- (112)-oriented YMnPd2 surface (space group I4/mmm): ML-r²SCAN surface energy 1.11 J/m²
- amorphous Si42As19Se32Te7: ML-r2SCAN+rVV10 (remark: a learned potential made the glass) density 3.61 g/cm³